Read every value below as a machine-learned estimate of what the stated method would give, not as a calculation or measurement. Some random noise has been added.

Next is the N_Si substitutional defect sitting between the amorphous Zr0.7La0.3O1.85 film and the Si (001) surface (remark: an idealized interface; a learned potential made the glass), where surrogate r²SCAN puts the energy of segregation (dopant at the optimal interface site minus dopant in the semiconductor) at about -2.2 eV.
Note on B occupying one Si site at an interface site in the amorphous Y0.8Sr0.2O1.4/Si (001) stack (remark: an idealized interface; a learned potential made the glass): interface segregation energy (referenced to the dopant inside the semiconductor, negative if the best interface site attracts it) with surrogate r²SCAN is -0.6 eV.
In surrogate r²SCAN, the interface segregation energy associated with substitutional N on the Ge site at the interface that Ge (001) forms with PdIn (CsCl type) (remark: an idealized interface) is -1.6 eV.
With surrogate r²SCAN, the interfacial dopant segregation energy for the V2B3/Si (001) interface with a substitutional Mg atom (remark: an idealized interface) is about -3.7 eV.
Note that the surrogate r²SCAN interfacial segregation energy for interstitial O sitting between the Pd2Ge film and the Si (111) surface (remark: an idealized interface) is about -0.13 eV.
Within surrogate r²SCAN, the segregation energy (negative when the best interface site is more stable than a site inside the semiconductor) for the Ti (hcp)/Si (110) interface with substitutional C (remark: an idealized interface) comes to -3.0 eV.
The table lists the surrogate r²SCAN segregation energy (best interface site versus semiconductor bulk, negative values favour pile-up) for an interface between TaRh3 and Si (001) containing Zn substituting for Si (remark: an idealized interface) as -1.9 eV.
The surrogate r²SCAN number for the interfacial segregation energy of an interface between Cr (bcc) and SiGe (001) containing a single Bi atom replacing Si (remark: an idealized interface) is about -0.7 eV.
Checked the surrogate r²SCAN interfacial segregation energy for substitutional N at the Nb3Rh/Si (001) interface (remark: an idealized interface) and got about -2.7 eV.
Q: What is the surrogate r²SCAN dopant segregation energy (best interface site relative to the semiconductor interior, negative if the interface is preferred) for Li at an interstitial site placed at the Nb3Ge-on-SiGe (110) interface (remark: an idealized interface)? A: -0.69 eV.
Checked the surrogate r²SCAN bulk-to-interface transfer energy (dopant energy at the best interface site minus that in the semiconductor) for the Cr_i defect where Rh meets Ge (001) (remark: an idealized interface) and got -2.5 eV.
Here the segregation energy (final minus initial energy as the dopant leaves the semiconductor interior for the best interface site) for an interstitial Fe atom at the interface of La on SiGe (001) (remark: an idealized interface) is given by surrogate r²SCAN as -2.5 eV.
Modelling an interstitial Sc atom at the interface of TaPd2 on Ge (110) (remark: an idealized interface) with surrogate r²SCAN, one finds that the bulk-to-interface transfer energy (dopant energy at the best interface site minus that in the semiconductor) is -3.3 eV.
For substitutional Al at the amorphous In0.9P0.1O1.6/Si (001) interface (remark: an idealized interface; a learned potential made the glass), the interface segregation energy (referenced to the dopant inside the semiconductor, negative if the best interface site attracts it) at the surrogate r²SCAN level of theory is -0.7 eV.
Method: surrogate r²SCAN; property: interfacial segregation energy (energy at the preferred interface site, taking the semiconductor interior as zero); structure: the N interstitial at the SiGe (001) face beneath a layer of Nb (remark: an idealized interface); value: -1.5 eV.
With exchange and correlation described by surrogate r²SCAN, the segregation energy per atom (most stable interface position minus a position inside the semiconductor) for the YB2 (relaxed from COD 1510853)/Si (001) heterointerface hosting Se at a site normally held by Si (remark: an idealized interface) is -2.7 eV.
